Surrogate-model predictions (not first-principles results):

According to ML-r²SCAN, CoP (space group P213) has an isochoric specific heat capacity (298 K) of 0.469 kJ/(kg K).

According to ML-r²SCAN, Al6 Be1 Ge4 Mg3 N14 (space group I4̄2m) has an isochoric specific heat capacity (298 K) of 0.606 kJ/(kg K).

At the ML-r²SCAN level, Pb1 S5 Tb2 (space group Pbam) shows an isochoric specific heat capacity (298 K) of 0.269 kJ/(kg K).

At the ML-r²SCAN level, Hg2 O8 Pd1 Sc1 V1 (space group P3̄m1) shows an isochoric specific heat capacity (298 K) of 0.341 kJ/(kg K).